In place of calculations or measurements, all entries below give a machine-learned model's estimate of what the named method would yield. Some random noise has been added.

Density functional theory with ML-predicted HSE06 puts the binding energy (separated minus paired, all defects neutral) for Au at an interstitial site next to a substitutional Ni atom in germanium at 1.05 eV.
The table lists the ML-predicted HSE06 interstitial binding energy (relative to the existing neutral cluster and a distant neutral interstitial, positive if bound) for the complex formed when the W_i defect joins a dopant-vacancy complex of composition B2V in Si as 4.1 eV.
Question: For one H atom in an interstitial position immediately neighbouring an interstitial Li atom in silicon, what is the binding energy (cost of moving the two defects far apart, all species neutral) in ML-predicted HSE06? Answer: 1.0 eV.
The short answer is that the ML-predicted HSE06 binding energy (neutral pair relative to its separate neutral parts, positive if bound) for Ga at a site normally held by Si immediately neighbouring interstitial Ru in SiGe, ordered as zinc blende (the real alloy is random) is 1.2 eV.
The binding energy that ML-predicted HSE06 assigns to silicon containing Pt at an interstitial site and Sb occupying one Si site as nearest neighbours (remark: all defects neutral) is about 0.5 eV.
Question: For the defect in Si (Fd-3m) made by adding one F atom in an interstitial position to a vacancy with four B on neighbouring lattice sites (remark: all defects neutral), what is the binding energy of the added interstitial in ML-predicted HSE06? Answer: about 3.1 eV.
For an extra Zn atom between lattice sites directly beside an interstitial Ag atom in SiGe, ordered as zinc blende (the real alloy is random), the ML-predicted HSE06 neutral complex binding energy is 1.0 eV.
For a complex of Mn at an interstitial site and Hf at a site normally held by Si at nearest-neighbour separation in Si, the defect-pair binding energy (all species neutral, positive for attraction) expected from ML-predicted HSE06 is 1.7 eV.
ML-predicted HSE06 neutral-pair binding energy (positive when the pair is more stable than its separate neutral parts) for a single Zn interstitial adjacent to Ba substituting for Si in SiGe, ordered as zinc blende (the real alloy is random): 2.89 eV.
The short answer is that the ML-predicted HSE06 defect-pair binding energy for SiGe (F-43m) with Cr substituting for Ge sitting right next to the Au interstitial (remark: all defects neutral) is about 1.3 eV.
Method: ML-predicted HSE06; property: interstitial-to-cluster binding energy; structure: a single BeV defect in Ge with O at an interstitial site attached (remark: all defects neutral); value: 2.34 eV.
The binding energy (drop in energy from two distant neutral defects to one neutral pair) obtained with ML-predicted HSE06 for an extra C atom between lattice sites and interstitial O side by side in Ge (Fd-3m) is 0.7 eV.
